Predictions of a model fitted to DFT for materials that may not exist (not first-principles results).

We ran ML-r2SCAN with hybrid band edges on the a-Al$_{0.8}$Mg$_{0.2}$O$_{1.4}$/GaP interface (remark: a learned potential made the glass; this method failed a lab check) and found that its conduction-band edge of the insulator above that of the semiconductor is 1.67 eV.
We ran ML-r2SCAN meta-GGA on a dilute Si solute in Rh [Fm-3m] and found that its dissolution energy from the elemental solute is -1.57 eV.